Formula  Symmetry  Functional  V$_d$
Ce$_2$PuHg$_3$As$_6$O$_{24}$  P2$_1$/m, #11  ML-r2SCAN shifted to the HSE06 gap  22.7
Sr2GaSbO6  R3  ML-r2SCAN shifted to the HSE06 gap  34.9
As$_2$SO$_4$  P2/c, #13  ML-r2SCAN+rVV10 shifted to the HSE06 gap  26.4
C$_{16}$H$_6$O$_8$Pb$_2$  C2/m, #12  ML-r2SCAN+rVV10 shifted to the HSE06 gap  13.5
C$_{40}$H$_{32}$Br$_2$O$_4$  R$\bar{3}$m, #166  ML-r2SCAN+rVV10 shifted to the HSE06 gap  10.0
AgTeOF$_3$  Pmna, #53  ML-r2SCAN shifted to the HSE06 gap  31.7
Cs$_4$FrK$_3$H$_8$  R$\bar{3}$m, #166  ML-r2SCAN+rVV10 shifted to the HSE06 gap  15.2
Rb$_2$MnCl$_4$F$_2$  I4/mmm, #139  ML-r2SCAN+U+rVV10 shifted to the HSE06 gap  7.8
Gd2O2BrCl  P4mm  ML-r2SCAN+rVV10 shifted to the HSE06 gap  42.2
DyHCl2  P21/m  ML-r2SCAN+rVV10 shifted to the HSE06 gap  31.7
LaHfTa$_3$O$_{11}$  C2, #5  ML-r2SCAN shifted to the HSE06 gap  32.3
ilmenite-type cobalt(II) titanate  -  ML-r2SCAN+U shifted to the HSE06 gap  16.9